Machine-learning estimates, not calculations

## R3m NiS(02-21) on Pnma LaInO3(100)
ML-estimated r2SCAN+rVV10 results
remark: this method failed a lab check: work of separation
work of separation: 1.05 J/m²

## loellingite iron diarsenide (101)/orthorhombic zinc orthostannate (001) [spinel (100)] stack
ML-estimated r2SCAN+rVV10 results
work of separation: 1.52 J/m²

## cubic rhodium silicide (110)/CsCl-type TiRe(110) stack
ML-estimated r2SCAN+rVV10 results
work of separation: 4.22 J/m²

## Fm-3m Cu(110) on F-43m InP(110)
ML-estimated r2SCAN+rVV10 results
remark: this method failed a lab check: work of separation
work of separation: 1.77 J/m²

## hexagonal hafnium(0001)/zircon-type hafnium silicate (101) stack
ML-estimated r2SCAN+rVV10 results
remark: this method failed a lab check: work of separation
work of separation: 1.92 J/m²

## Al$_3$Sc(111) in contact with rhombohedral trifluoride-structured aluminum fluoride (10$\bar{1}$0)
ML-estimated r2SCAN+rVV10 results
remark: this method failed a lab check: a work of adhesion's change between two substrates
work of separation: 0.83 J/m²

## orthorhombic ZrPtGe(001)/trigonal CaMg$_2$Sb$_2$(0001) stack
ML-estimated r2SCAN+rVV10 results
remark: this method failed a lab check: work of separation
work of separation: 1.8 J/m²

## B2 PrHg(100)/hexagonal tantalum diboride (10$\bar{1}$1) stack
ML-estimated r2SCAN+rVV10 results
work of separation: 2.69 J/m²

## hexagonal beryllium oxide (11$\bar{2}$0)/β-Li$_3$Sb(110) stack
ML-estimated r2SCAN+rVV10 results
work of separation: 0.5 J/m²

## P6/mmm La10Si8O3(10-10) on Cmcm YGe(111)
ML-estimated r2SCAN+rVV10 results
work of separation: 1.74 J/m²

## Pu2C3-type yttrium sesquicarbide (100)/hexagonal magnesium(0001) stack
ML-estimated r2SCAN+rVV10 results
work of separation: 1.31 J/m²

## Pt$_3$Sn(111) in contact with Si-terminated 312 MAX-structured titanium silicon carbide (0001)
ML-estimated r2SCAN+rVV10 results
remark: this method has passed no lab check, and failed one on pairs that react
work of separation: 3.66 J/m²